Approximate values: calculated results with some random noise added.

When vacancy-assisted diffusion of substitutional Pt on Ti sites in hcp titanium (P63/mmc, hexagonal) is treated with approximate DFT (r2SCAN), the E_m in the (0 0 1) plane is 0.86 eV.
Approximate hybrid DFT (HSE06) puts the complex binding energy (positive means attraction) for neutral defects for the Vac(Si)-Vac(C) associate in 3C-silicon carbide (F-43m, cubic) (remark: v_Si can rearrange into a lower defect) at 4.29 eV.
For interstitial Mn (Mn(i)) diffusion in anatase titania (I41/amd, tetragonal, q = +3, unpaired electrons: 4), the approximate DFT (r2SCAN) migration barrier for 3D diffusion is 0.60 eV.
If approximate hybrid DFT (HSE06) is used for the Si/Si0.75Ge0.25(001) heterojunction with F incorporated interstitially at the interface (incorporated dose: 1.66x10^14 at/cm2) (remark: the alloy is an ordered stand-in), the resulting energy to transfer the dopant from the Si0.75Ge0.25 interior to the interface is -0.1 eV.
For C on O's site next to Mg on Hf's site in monoclinic HfO2 (P21/c) (remark: the host may rearrange around C_O–Mg_Hf(+4); C_O–Mg_Hf(+4) may not be converged), the (+4/+2) charge transition level below the CBM at the approximate hybrid DFT (HSE06) level of theory is 3.75 eV.
For a system consisting of interstitial Ag (Ag(i)) diffusion in fluorite-type calcium fluoride (Fm-3m, cubic, q = +1) (remark: r2SCAN's barrier changed by -0.33 eV from the smaller supercell to the larger, so it may not be converged in the cell's size), the approximate hybrid DFT (HSE06) migration barrier for 3D diffusion is 2.11 eV.
The work of interfacial separation that approximate r²SCAN+rVV10 assigns to a NbRh3 (110)/TiS3 (10-1) junction (remark: this method failed a lab check: work of separation) is about 2.62 J/m².
In this work, the metastable (0/-1) charge transition level below the CBM for the N(i)-Si(Al) associate in 2H-aluminum nitride at the approximate hybrid DFT (HSE06) level is 0.2 eV.
For Sn migration by the vacancy mechanism in Ru (P63/mmc, hcp, on Ru's site, paired with a vacancy of Ru), the approximate DFT (r2SCAN) highest solute-jump saddle-point energy E_sp is 1.6 eV.
We consider the W(Hf)-Si(Hf) associate in ordered Hf0.5Zr0.5O2 (Pc, monoclinic, chemically ordered alloy), for which the approximate DFT (r2SCAN) metastable (-4/-5) charge transition level above the VBM is about 4.8 eV.
